Properties predicted by machine learning for materials that may not exist (not simulated directly)

crystal	space group	system	functional	result
Mn2GeFe3	Pmmn	-	ML-r2SCAN meta-GGA	bulk resistivity at room temperature 49 μΩ-cm
InTaF6	R-3	-	ML-r2SCAN meta-GGA	hole effective mass mp* 2.11 mₑ
Ga16PN15	Im-3m	-	ML-r2SCANh	estimated band gap Eg 0.72 eV
KRbTe6O12F2	R-3	T/K = 300	ML-r2SCAN meta-GGA	κ_lat without phonon-isotope scattering 0.87 W/mK